Estimated by a model fitted to DFT

estimated r2SCAN+rVV10 run on film of cubic FeCo(110) on tetragonal Cr₅B₃(001) finished: work of separation = 5.64 J/m²